trigonal Nb₄Ge₂CTe [P-3m1, No. 164] by ML-r2SCAN -> ε_2 at 3 eV excluding the intraband (Drude) term 15.3
cubic Sr₄ZnSc₃O₁₂ [Im-3m, No. 229] by ML-r2SCAN -> ε_2 at 3 eV excluding the intraband (Drude) term 0.192
tetragonal LuNi₄B₄ [I4₁/acd, No. 142] by ML-r2SCAN -> ε_2 at 3 eV excluding the intraband (Drude) term 10.7
tetragonal LaIn₆Be [P4/mmm, No. 123] by ML-r2SCAN -> ε_2 at 3 eV excluding the intraband (Drude) term 11.0
Sc3V12Fe2Pt15 [P4/m] by ML-r2SCAN -> ε_2 at 3 eV excluding the intraband (Drude) term 19.1
Au3Ga2In9 [Pmmm] by ML-r2SCAN -> ε_2 at 3 eV excluding the intraband (Drude) term 7.9
orthorhombic Y₄Sc₂Ni₆Ag₃ [Aem2, No. 39] by ML-r2SCAN -> ε_2 at 3 eV excluding the intraband (Drude) term 11.6
PdPtZn [P3m1] by ML-r2SCAN -> ε_2 at 3 eV excluding the intraband (Drude) term 9.9
orthorhombic Sr₃InCu₂Ni₁₄ [Pnma, No. 62] by ML-r2SCAN -> ε_2 at 3 eV excluding the intraband (Drude) term 9.6
Ca6Pd5Ge [Cmmm] by ML-r2SCAN -> ε_2 at 3 eV excluding the intraband (Drude) term 5.00
tetragonal BaIrSi₃ [I4mm, No. 107] by ML-r2SCAN -> ε_2 at 3 eV excluding the intraband (Drude) term 12.2
orthorhombic Ac₃SbP₂ [Immm, No. 71] by ML-r²SCAN+rVV10 -> ε_2 at 3 eV excluding the intraband (Drude) term 8.3
orthorhombic Mn₂GeB₂ [Cmmm, No. 65] by ML-r2SCAN -> ε_2 at 3 eV excluding the intraband (Drude) term 13.7
monoclinic Ba₆La₅Mg₅ [P2/m, No. 10] by ML-r2SCAN -> ε_2 at 3 eV excluding the intraband (Drude) term 6.20
hexagonal Sn₂PNbSe₄ [P-6m2, No. 187] by ML-r2SCAN -> ε_2 at 3 eV excluding the intraband (Drude) term 12.7
tetragonal AgSbSe₂ [P4/mmm, No. 123] by ML-r2SCAN -> ε_2 at 3 eV excluding the intraband (Drude) term 11.2
monoclinic Ba₇PtAu₃ [Cm, No. 8] by ML-r2SCAN -> ε_2 at 3 eV excluding the intraband (Drude) term 2.97
tetragonal HfTh₄V₈Ge₅N₄ [I-42m, No. 121] by ML-r2SCAN -> ε_2 at 3 eV excluding the intraband (Drude) term 13.9
ScIr6Cu [I4122] by ML-r2SCAN -> ε_2 at 3 eV excluding the intraband (Drude) term 20.0
orthorhombic LaRuPtB₂ [F222, No. 22] by ML-r2SCAN -> ε_2 at 3 eV excluding the intraband (Drude) term 13.8
tetragonal SbBe₁₂ [I4/mmm, No. 139] by ML-r2SCAN -> ε_2 at 3 eV excluding the intraband (Drude) term 16.7
tetragonal YNbPt₆ [P4/mmm, No. 123] by ML-r2SCAN -> ε_2 at 3 eV excluding the intraband (Drude) term 28.4
Ni2Ca9 [P2/m] by ML-r2SCAN -> ε_2 at 3 eV excluding the intraband (Drude) term 3.35
CuMgGa2 [Cmcm] by ML-r2SCAN -> ε_2 at 3 eV excluding the intraband (Drude) term 17.9